Rough figures, taken from calculations and perturbed at random.

With exchange and correlation described by approximate hybrid DFT (HSE06), the three-dimensional migration energy for B-vacancy-assisted migration of B-site Fe in zinc-blende BN (triply negative, unpaired electrons: 1) is 3.9 eV.
Here the three-dimensional migration energy for As migration by the interstitial mechanism in InP (F-43m, zinc-blende, charge +1) (remark: The lowest form's or the saddle's largest moves, in the smaller cell and then in HSE06, add up to over 0.8 Å, so HSE06's value is less sure) is given by approximate hybrid DFT (HSE06) as about 1.25 eV.
Q: What is the approximate hybrid DFT (HSE06) (+/0) CTL below the CBM for a pair made of a Mn substitutional on Ga and a Sn substitutional on Ga in α-GaN? A: about 1.52 eV.
Approximate DFT (r2SCAN) predicts the E_b (positive = bound) for (N_{O}-Si_{Al})[2-] formed from N_{O}[-] + Si_{Al}[-] for a pair made of a N substitutional on O and a Si substitutional on Al in corundum (Al₂O₃) to be about 0.87 eV.
The approximate r2SCAN with hybrid band edges number for the CBO (Nb₀.₆Zr₀.₄O₂.₃ minus GaN) of amorphous Nb0.6Zr0.4O2.3 on GaN (remark: a learned potential made the glass; this method failed a lab check: barrier for electrons) is 0.28 eV.
Result for the InAs/GaSb(001) interface, approximate DFT (r2SCAN) level, band offset VBM(InAs) − VBM(GaSb): about -0.4 eV.
This section concerns C_Ge or C_Si at the Si₀.₅Ge₀.₅/Si(110) interface (1.19×10¹⁴ atoms/cm²) (remark: the alloy is an ordered stand-in), whose solute segregation energy ΔE_seg referenced to a bulk-like site in Si in approximate DFT (r2SCAN) is -0.11 eV.
For the AlSb₀.₃₇₅As₀.₆₂₅/Ga₀.₁₂₅In₀.₈₇₅As heterojunction on InP(001), approximate HSE06 + spin-orbit coupling gives the band offset VBM(AlAs₀.₆₂₅Sb₀.₃₇₅) − VBM(In₀.₈₇₅Ga₀.₁₂₅As) as -0.2 eV.
Evaluating the E_b (positive = bound) for neutral defects for a pair made of a substitutional N dopant and a substitutional Sn dopant in c-Si with approximate hybrid DFT (HSE06) gives about -0.17 eV.
The entry for a pair made of a Li substitutional on Zn and a Li substitutional on Zn in monoclinic ZnGaInO₄ (P2/m, atomically ordered alloy) (remark: the host may rearrange around Li_Zn–Li_Zn(0)) records the approximate hybrid DFT (HSE06) E_b (positive = bound) for neutral defects as 0.7 eV.
The approximate DFT (r2SCAN) result for the formation energy of a vacancy of Au-vacancy-assisted migration of Au-site In in fcc Au is 0.46 eV.
Next is a pair made of a C substitutional on N and a H interstitial in wurtzite AlN (remark: C_N–H_i(+4) may not be converged), where approximate DFT (r2SCAN) puts the (4+/+) CTL above the VBM at -0.4 eV.
The approximate hybrid DFT (HSE06) migration barrier at least along [1 0 1̄] for Al interstitial migration in diamond-cubic Si (singly positive) is about 1.38 eV.
Note on a pair made of an As-site vacancy and a H interstitial in c-BAs (remark: v_As–H_i can rearrange into a lower defect; v_As(+1) can rearrange into a lower defect): E_b (positive = bound) for (V_{As}-Hᵢ)[+] formed from V_{As}[+] + Hᵢ[0] with approximate hybrid DFT (HSE06) is 3.3 eV.
For a pair made of a C substitutional on As and a Ga-site vacancy in ZB GaAs (remark: C_As–v_Ga(0) can rearrange into a lower defect; the host may rearrange around C_As–v_Ga(0); C_As–v_Ga can rearrange into a lower defect; v_Ga can rearrange into a lower defect), the approximate hybrid DFT (HSE06) E_b (positive = bound) for neutral defects is -0.25 eV.
